A fitted model's guesses for materials that may not exist (not simulated directly):

ML-r²SCAN predicts that EuRu4B4 (europium ruthenium boride) [I4/mmm] has an ε2 at 1.5 eV excluding the intraband (Drude) term of 29.9.
ML-r²SCAN gives PdVSe2 (palladium vanadium selenide) [R-3m] an ε2 at 1.5 eV excluding the intraband (Drude) term of 16.9.
ML-r²SCAN gives TiIn2Ga [P4/mmm] an ε2 at 1.5 eV excluding the intraband (Drude) term of 25.9.
ML-r²SCAN gives Ca5ScAu6 [Cmmm] an ε2 at 1.5 eV excluding the intraband (Drude) term of 4.49.
ML-r²SCAN gives La5ON4 [Immm] an ε2 at 1.5 eV excluding the intraband (Drude) term of 0.423.
ML-r2SCAN+rVV10 gives Sr6SbTe3S2 [C2/m] an ε2 at 1.5 eV excluding the intraband (Drude) term of 1.22.
ML-r²SCAN predicts that the In-Ni-Ag compound In2NiAg5 [Pbam] has an ε2 at 1.5 eV excluding the intraband (Drude) term of 15.3.
ML-r²SCAN predicts that Sr2Ni6P5 (strontium nickel phosphide) [I4/mmm] has an ε2 at 1.5 eV excluding the intraband (Drude) term of 12.7.
ML-r²SCAN gives Sc2Co3Ge9 (scandium cobalt germanide) [Cmcm] an ε2 at 1.5 eV excluding the intraband (Drude) term of 31.6.
ML-r²SCAN gives the Na-Zn-Mg compound Na2Zn5Mg4 [R-3m] an ε2 at 1.5 eV excluding the intraband (Drude) term of 28.3.
ML-r²SCAN gives Zr5Sn2 [C2/c] an ε2 at 1.5 eV excluding the intraband (Drude) term of 25.7.
ML-r²SCAN gives the Cu-Au-Ir compound Cu5Au6Ir [Immm] an ε2 at 1.5 eV excluding the intraband (Drude) term of 22.3.
ML-r²SCAN gives Ti5Ag3 [P63/mcm] an ε2 at 1.5 eV excluding the intraband (Drude) term of 30.4.
ML-r²SCAN gives the La-Co-Pd-Pt compound La4Co2Pd3Pt9 [P-3m1] an ε2 at 1.5 eV excluding the intraband (Drude) term of 31.6.
ML-r²SCAN predicts that the Sr-Ca compound Sr7Ca2 [P-62m] has an ε2 at 1.5 eV excluding the intraband (Drude) term of 10.2.
ML-r²SCAN predicts that the Co-Ir compound Co2Ir [Immm] has an ε2 at 1.5 eV excluding the intraband (Drude) term of 36.3.
ML-r²SCAN gives InFe3B4IrPd [Amm2] an ε2 at 1.5 eV excluding the intraband (Drude) term of 25.9.
ML-r²SCAN gives the Yb-Pd-Al compound Yb4PdAl3 [Pmm2] an ε2 at 1.5 eV excluding the intraband (Drude) term of 21.2.
ML-r²SCAN predicts that NiCuSb4 (nickel copper antimonide) [P2_1/c] has an ε2 at 1.5 eV excluding the intraband (Drude) term of 47.5.
ML-r²SCAN predicts that the La-Au-Ga-Sn compound LaAuGa2Sn [Imm2] has an ε2 at 1.5 eV excluding the intraband (Drude) term of 31.8.
ML-r²SCAN predicts that Pd6Al2P [P-62m] has an ε2 at 1.5 eV excluding the intraband (Drude) term of 16.4.
ML-r²SCAN gives the Zn-Ni-Al compound ZnNi6Al [P4/mmm] an ε2 at 1.5 eV excluding the intraband (Drude) term of 34.9.
ML-r²SCAN predicts that Rh3Ru3IrNi4Co [I4/mmm] has an ε2 at 1.5 eV excluding the intraband (Drude) term of 56.1.
ML-r²SCAN gives Au4Os6Ga19In2Lu6Sr2 [I-4] an ε2 at 1.5 eV excluding the intraband (Drude) term of 22.5.